Values estimated by a neural network for possibly hypothetical materials (not calculations).

Calculations on Nd2InN3 in Pnma (at 300 K) with ML-DFT (r2SCAN) yield a phonon frequency below which 90% of the heat is carried of 189 cm⁻¹.

Calculations on tetragonal In4CdNi in #140 with ML-DFT (r2SCAN) yield an electrical resistivity times electron mean free path (ρ·λ) for transport along the best axis of 12.6 ×10⁻¹⁶ Ω m².